Estimated by a model fitted to DFT

diamond cubic elemental silicon, nickel–zinc complex (Ni_Si–Zn_Si) by ML-estimated hybrid DFT (HSE06) (remark: shallow levels aren't counted) -> trap level Et − Ev (1-/2-) 1.12 eV
monoclinic hafnium zirconate in Pc, No. 7, boron–silicon complex (B_Zr–Si_Zr), modeled as an ordered alloy by ML-estimated hybrid DFT (HSE06) (remark: shallow levels aren't counted) -> trap level Et − Ev (1-/3-) 5.14 eV
anatase titanium(IV) oxide in I41/amd, No. 141, vacancy–nickel complex (V_O–Ni_i) by estimated hybrid DFT (HSE06) (remark: shallow levels aren't counted) -> trap level Et − Ev (3+/2+) 2.9 eV
cubic scandium(III) oxide in Ia-3, No. 206, nitrogen–antimony complex (N_O–Sb_Sc) by ML-predicted hybrid DFT (HSE06) (remark: shallow levels aren't counted) -> trap level Et − Ev (4+/3+) 1.09 eV